{"formula": "SiGe(110) [F4̄3m]/Ba₂ZrO₄(110) [I4/mmm], lattice match 3", "xc": "ML-r²SCAN+rVV10 with HSE06 band edges", "VBO (SiGe relative to Ba₂ZrO₄) [eV]": 3.5}
{"formula": "ZnSe(110) [F4̄3m]/Ag₂SeO₄(011) [Fddd]", "xc": "ML-r²SCAN+rVV10 with HSE06 band edges", "VBO (ZnSe relative to Ag₂SeO₄) [eV]": 1.1}
{"formula": "KrF₂(101) [I4/mmm]/CdZnTe₂(112) [P4̄m2] [zincblende (110)]", "xc": "ML-r²SCAN+rVV10 with HSE06 band edges", "VBO (KrF₂ relative to CdZnTe₂) [eV]": -3.0}
{"formula": "TiNb₃O₆(101̄1) [R3̄]/Ag₂BaS₂(0001) [P3̄m1]", "xc": "ML-r²SCAN+rVV10 with HSE06 band edges", "VBO (TiNb₃O₆ relative to Ag₂BaS₂) [eV]": 0.7}
{"formula": "R-3m SnSb2Te4(0001) on R3m MoS2(0001)", "xc": "ML-r²SCAN+rVV10 with HSE06 band edges", "VBO (SnSb₂Te₄ relative to MoS₂) [eV]": 0.8}
{"formula": "Si(110) [Fd3̄m]/RbTmO₂(101̄4) [R3̄m]", "xc": "ML-r²SCAN+rVV10 with HSE06 band edges", "remark": "4f levels left out", "VBO (Si relative to RbTmO₂) [eV]": 2.7}
{"formula": "ZnSe₂(110) [Pa3̄]/BaF₂(110) [Fm3̄m]", "xc": "ML-r²SCAN+rVV10 with HSE06 band edges", "VBO (ZnSe₂ relative to BaF₂) [eV]": 4.2}
{"formula": "Sb₂Se₃(100) [Pnma]/MoSe₂(0001) [P6₃/mmc]", "xc": "ML-r²SCAN+rVV10 with HSE06 band edges", "VBO (Sb₂Se₃ relative to MoSe₂) [eV]": -0.1}
{"formula": "CdF₂(111) [Fm3̄m]/MgAl₂Se₄(0001) [R3̄m]", "xc": "ML-r²SCAN+rVV10 with HSE06 band edges", "VBO (CdF₂ relative to MgAl₂Se₄) [eV]": -3.9}
{"formula": "R-3c GaF3(0001) on P63/mmc MoSe2(0001)", "xc": "ML-r²SCAN+rVV10 with HSE06 band edges", "VBO (GaF₃ relative to MoSe₂) [eV]": -6.5}
{"formula": "SnF₃(100) [Fm3̄m]/La₂O₂Te(101) [I4/mmm]", "xc": "ML-r²SCAN+rVV10 with HSE06 band edges", "VBO (SnF₃ relative to La₂O₂Te) [eV]": -2.5}
{"formula": "CaS(100) [Fm3̄m]/ZrSiO₄(100) [I4₁/amd]", "xc": "ML-r²SCAN+rVV10 with HSE06 band edges", "VBO (CaS relative to ZrSiO₄) [eV]": 2.9}
{"formula": "Si₃N₄(101̄0) [P6₃/m]/BaF₂(111) [Fm3̄m]", "xc": "ML-r²SCAN+rVV10 with HSE06 band edges", "VBO (Si₃N₄ relative to BaF₂) [eV]": 3.7}
{"formula": "GeSb₂Te₄(0001) [R3̄m]/InPO₄(011) [Cmcm], lattice match 2", "xc": "ML-r²SCAN+rVV10 with HSE06 band edges", "VBO (GeSb₂Te₄ relative to InPO₄) [eV]": 3.3}
{"formula": "CaSb₂O₆(101̄2) [P3̄1m]/GaP(100) [F4̄3m]", "xc": "ML-r²SCAN+rVV10 with HSE06 band edges", "VBO (CaSb₂O₆ relative to GaP) [eV]": -3.5}
{"formula": "Fm-3m SrF2(111) on R-3m Bi2GeTe4(0001)", "xc": "ML-r²SCAN+rVV10 with HSE06 band edges", "VBO (SrF₂ relative to Bi₂GeTe₄) [eV]": -4.3}
{"formula": "LaBO₃(101) [Pnma]/BaSiF₆(101̄0) [R3̄m]", "xc": "ML-r²SCAN+rVV10 with HSE06 band edges", "VBO (LaBO₃ relative to BaSiF₆) [eV]": 3.3}
{"formula": "ZnSnAs₂(110) [I4̄2d]/SrTe(100) [Fm3̄m]", "xc": "ML-r²SCAN+rVV10 with HSE06 band edges", "VBO (ZnSnAs₂ relative to SrTe) [eV]": 0.4}
{"formula": "Ag₂SiS₃(001) [P2₁/c]/DyCrSb(110) [F4̄3m]", "xc": "ML-r²SCAN+rVV10 with HSE06 band edges", "remark": "4f levels left out", "VBO (Ag₂SiS₃ relative to DyCrSb) [eV]": -1.5}
{"formula": "TmOI(001) [P4/nmm]/ZnF₂(100) [P4₂/mnm]", "xc": "ML-r²SCAN+rVV10 with HSE06 band edges", "remark": "4f levels left out", "VBO (TmOI relative to ZnF₂) [eV]": 3.8}
{"formula": "P63mc BeO(10-10) on Fd-3m Si(100)", "xc": "ML-r²SCAN+rVV10 with HSE06 band edges", "VBO (BeO relative to Si) [eV]": -4.6}
{"formula": "AgCuS(110) [Cmcm]/Ge(111) [Fd3̄m]", "xc": "ML-r²SCAN+rVV10 with HSE06 band edges", "VBO (AgCuS relative to Ge) [eV]": -0.6}
{"formula": "Bi₂TeO₆(010) [Cmce]/MgCl₂(0001) [P3̄m1]", "xc": "ML-r²SCAN+rVV10 with HSE06 band edges", "VBO (Bi₂TeO₆ relative to MgCl₂) [eV]": 1.2}
{"formula": "BaTiO₃(100) [P4mm]/LaCuO₂(011̄2) [R3̄m]", "xc": "ML-r²SCAN+rVV10 with HSE06 band edges", "VBO (BaTiO₃ relative to LaCuO₂) [eV]": -1.1}
{"formula": "GaP(110) [F4̄3m]/ScVO₄(101) [I4₁/amd]", "xc": "ML-r²SCAN+rVV10 with HSE06 band edges", "VBO (GaP relative to ScVO₄) [eV]": 2.8}
{"formula": "SrHBr(001) [P4/nmm]/HfO₂(001) [P4₂/nmc]", "xc": "ML-r²SCAN+rVV10 with HSE06 band edges", "VBO (SrHBr relative to HfO₂) [eV]": 2.0}
{"formula": "MgAl₂O₄(100) [Fd3̄m]/BeO(101̄0) [P6₃mc], lattice match 2", "xc": "ML-r²SCAN+rVV10 with HSE06 band edges", "VBO (MgAl₂O₄ relative to BeO) [eV]": -0.8}
{"formula": "RbI(100) [Fm3̄m]/Bi₂GeO₅(100) [Cmc2₁]", "xc": "ML-r²SCAN+rVV10 with HSE06 band edges", "VBO (RbI relative to Bi₂GeO₅) [eV]": 0.9}
{"formula": "P-4m2 AlInP2(100) [zincblende (110)] on I-42d CuInS2(110)", "xc": "ML-r²SCAN+rVV10 with HSE06 band edges", "VBO (AlInP₂ relative to CuInS₂) [eV]": 0.0}
{"formula": "GdTaO₄(001) [P2/c]/YOF(0001) [R3̄m]", "xc": "ML-r²SCAN+rVV10 with HSE06 band edges", "remark": "4f levels left out", "VBO (GdTaO₄ relative to YOF) [eV]": -0.4}
{"formula": "Fm-3m BaF2(110) on P63/mmc GaSe(0001)", "xc": "ML-r²SCAN+rVV10 with HSE06 band edges", "VBO (BaF₂ relative to GaSe) [eV]": -3.0}
{"formula": "YOF(0001) [R3̄m]/AlAs(110) [F4̄3m]", "xc": "ML-r²SCAN+rVV10 with HSE06 band edges", "VBO (YOF relative to AlAs) [eV]": -3.5}